At the ML-r²SCAN level, lanthanum in iridium at 850 K shows a GB segregation free energy of -2.19 eV.
At the ML-r²SCAN level, thallium in copper at 700 K shows a GB segregation free energy of -0.73 eV.
According to ML-r²SCAN, Sr in Co at 550 K has a GB segregation free energy of -2.00 eV.
At the ML-r²SCAN level, tantalum in aluminum at 400 K shows a GB segregation free energy of -0.33 eV.
According to ML-r²SCAN, manganese in platinum at 500 K has a GB segregation free energy of 0.09 eV.
According to ML-r²SCAN, Hg in Ta at 500 K has a GB segregation free energy of -0.51 eV.
According to ML-r²SCAN, F in Ni at 550 K has a GB segregation free energy of -1.46 eV.
At the ML-r²SCAN level, Ge in Pd at 900 K shows a GB segregation free energy of -0.58 eV.
At the ML-r²SCAN level, calcium in cobalt at 900 K shows a GB segregation free energy of -1.46 eV.
According to ML-r²SCAN, barium in copper at 750 K has a GB segregation free energy of -2.28 eV.
According to ML-r²SCAN, Sc in Al at 550 K has a GB segregation free energy of -0.38 eV.
At the ML-r²SCAN level, Cd in Ni at 600 K shows a GB segregation free energy of -0.73 eV.
At the ML-r²SCAN level, Ca in Pt at 600 K shows a GB segregation free energy of -0.81 eV.
At the ML-r²SCAN level, rhodium in molybdenum at 900 K shows a GB segregation free energy of -1.21 eV.
At the ML-r²SCAN level, Au in Ir at 450 K shows a GB segregation free energy of -0.73 eV.
According to ML-r²SCAN, boron in titanium at 900 K has a GB segregation free energy of -0.33 eV.